# Properties predicted by machine learning for known or invented materials (not first-principles results)

With ML-r2SCAN+U and HSE06, we obtain for BaMo2O2(PO4)2 (P1) a low-frequency dielectric constant of 11. With ML-r2SCAN and r2SCAN+rVV10, we obtain for Mg15TiO17 (#25) a low-frequency dielectric constant of 11. With ML-DFT (r2SCAN), we obtain for Na5VSe4F2 (I213) a low-frequency dielectric constant of 10. With ML-PBE0, we obtain for MgNb2O4 (#57) a low-frequency dielectric constant of 11. With ML-r2SCAN and HSE06, we obtain for Cs5Si2Rh3F28 (R32) a low-frequency dielectric constant of 5.3. Calculations on EuBi2O4At (#143) with ML-r2SCAN and HSE06 yield a low-frequency dielectric constant of 27. Calculations on MgBe2Se3 (Cmc21) with ML-r2SCAN and r2SCAN+rVV10 yield a low-frequency dielectric constant of 8. Calculations on CaFeF5 (P21/c) with ML-r2SCAN+U and HSE06 yield a low-frequency dielectric constant of 7. With ML-DFT (r2SCAN), we obtain for Mg2ZnMoO6 (#146) a low-frequency dielectric constant of 20. With ML-DFT (r2SCAN), we obtain for Li2CdGeO4 (#7) a low-frequency dielectric constant of 7. Calculations on Ba2(TaO4)I (#14) with ML-DFT (r2SCAN) yield a low-frequency dielectric constant of 13. With ML-DFT (r2SCAN), we obtain for Y6ErAgC3S5 (R-3m) a low-frequency dielectric constant of 42. With ML-r2SCAN+U and HSE06, we obtain for Ca2NiFeGe4O12 (#5) a low-frequency dielectric constant of 10. With ML-r2SCAN+U and HSE06, we obtain for FeZr(AsO4)2 (#11) a low-frequency dielectric constant of 10. Calculations on GaAs3Se6 (P21/m) with ML-r2SCAN and r2SCAN+rVV10 yield a low-frequency dielectric constant of 35. Calculations on K2InSb2S7 (#12) with ML-r2SCAN and r2SCAN+rVV10 yield a low-frequency dielectric constant of 18.